compound, symmetry, functional, result
BaUTiHg, Pm3̄m, ML-r2SCAN, plasma energy ħω_p 2.68 eV
Y2TiIr4Si3, Pm, ML-r2SCAN, plasma energy ħω_p 2.73 eV
Ba₃Pt₄Al₄, P6̄m2, ML-r2SCAN, plasma energy ħω_p 3.60 eV
La₄FeSn₈, Pmm2, "ML-r2SCAN, from the Fermi surface", mean intraband plasma frequency 2.52 eV
Mg₂RhPd₆, P3̄m1, ML-r2SCAN, plasma energy ħω_p 3.95 eV
La₂Pd₃AlSn₄, P4̄m2, ML-r2SCAN, plasma energy ħω_p 4.12 eV
Na₉Sr₂NdSn₂Bi, I4/mmm, ML-r2SCAN, plasma energy ħω_p 2.09 eV
Mg2Ga3, P4/mbm, ML-r2SCAN, plasma energy ħω_p 7.46 eV
Bi₄Te₂Se, I4/mmm, ML-r2SCAN, plasma energy ħω_p 3.09 eV
Sc₂Al₃, Cmcm, ML-r2SCAN, plasma energy ħω_p 3.68 eV
TaCo2C2, I4/mmm, ML-r2SCAN, plasma energy ħω_p 4.38 eV
Y2Hg3Pd34Au10, P63/m, ML-r2SCAN, plasma energy ħω_p 3.28 eV
Sr7Ca2, Pmma, ML-r2SCAN, plasma energy ħω_p 1.98 eV
Ba₂NiIn, Cm, ML-r2SCAN+rVV10, plasma energy ħω_p 2.37 eV
In₃Cu₆Se₃S₇, C222, ML-r2SCAN, plasma energy ħω_p 2.16 eV
Ba₃InSn₆, Cmmm, ML-r2SCAN, plasma energy ħω_p 3.22 eV
Sn7Ge28Bi7Te36, P-6m2, ML-r2SCAN+rVV10, plasma energy ħω_p 1.63 eV
TiIrTe₄, P2/m, "ML-r2SCAN+rVV10, from the Fermi surface", mean intraband plasma frequency 2.83 eV
FeV₅Mo₆, Immm, ML-r2SCAN, plasma energy ħω_p 5.41 eV
Ba₄LaAl₁₄Sn₂Au₂, P4̄m2, ML-r2SCAN, plasma energy ħω_p 3.21 eV
Mg₆ZnSb, P6₃, ML-r2SCAN, plasma energy ħω_p 4.99 eV
ErFe₅Al₇, Imm2, ML-r2SCAN, plasma energy ħω_p 3.28 eV
Mn₃Ga₂, R3̄m, ML-r2SCAN, plasma energy ħω_p 2.80 eV
BaIn₂Ga₂Ag₃Au₄, Pmm2, ML-r2SCAN, plasma energy ħω_p 4.92 eV